Approximate values: calculated results with some random noise added.

[approximate r2SCAN] The E_seg per defect for a Σ3 (110) twist boundary in copper with the host atom at the compressed site removed is about -1.2 eV.
With exchange and correlation described by approximate HSE06, the E_m along [0 0 1] for palladium interstitial migration in zircon-type ZrSiO4 (neutral charge state) is about 0.01 eV.
The value we adopt for the approximate HSE06 metastable (3+/4+) charge transition level above the VBM of N on O's site next to P on Si's site in ZrSiO4 (I41/amd) (remark: the host may rearrange around N_O–P_Si(+3)) is about 0.66 eV.
Based on approximate r²SCAN+rVV10, the rigid work of separation for 1L WSi2N4/NiSi2(111) is estimated at 0.23 J m⁻².
The approximate HSE06 number for the binding energy E_b for neutral defects (positive means attraction) of substitutional phosphorus next to substitutional phosphorus in c-Si is about 0.25 eV.
The approximate HSE06 data give the binding energy E_b for neutral defects (positive means attraction) for substitutional bismuth next to substitutional germanium in Si-I as -0.01 eV.
In this work, the change in electron Schottky barrier height for Al substituting for Ge in an amorphous Ti0.50(Si,Ge)0.50 contact film on Si0.5Ge0.5 (sample 3, site 13, 8 Ti and 1 Si neighbors) at the approximate HSE06 (VASP, unrelaxed, k points: 2) level is about -0.08 eV.
If you need the metastable (3+/4+) charge transition level above the VBM for nitrogen at the oxygen position next to strontium at the zirconium position in monoclinic ZrO2 (P21/c, No. 14), approximate r2SCAN gives about -0.29 eV.
Entry for O replacing N at the interface between AlN and the GaN(0001) substrate (2.85×10¹⁴ per cm²): approximate r2SCAN site energy when replacing nitrogen in the second atomic layer of GaN, with the main interface site taken as zero = about 0.1 eV.
[approximate HSE06] The metastable (1−/0) charge transition level below the CBM for Al on Hf's site next to Al on Hf's site in monoclinic HfO2 (P21/c) is about 3.56 eV.
As for the junction between Ga0.25Al0.75As and Ga0.875Al0.125As, strained to In0.5Ga0.5P (001), the hole barrier from the first layer into the second layer with approximate HSE06 + SOC comes out at about -0.26 eV.
With approximate PBE0, the metastable (2−/1−) charge transition level above the VBM for interstitial O in InGaZnO4 (P2/m, an ordered alloy) is about 3.2 eV.
This section concerns Pm-3m LaAlO3(110) on P-4m2 Ga2AsP(100) [zincblende (110)], whose electron barrier from the substrate into the film in approximate r²SCAN+rVV10 with HSE06 band edges is about -0.1 eV.
The (3−/2−) charge transition level above the VBM obtained with approximate PBE0 for Be on B's site next to a vacancy of B in h-BN (P63/mmc) (remark: Be_B–v_B(-3) may not be converged; Be_B–v_B can rearrange into a lower defect) is about 4.88 eV.
Our approximate r2SCAN estimate of the upper-bound estimate of the (0 0 1) in-plane migration energy barrier for K migration by the interstitial mechanism in Al2O3 (C2/m, θ-phase, charge +1) is about 3.2 eV.
Result for I4/mmm WSi2(001) on Cmce P(010) (remark: this method failed a lab check: work of separation), approximate r²SCAN+rVV10 level, work of separation: 1.40 J m⁻².
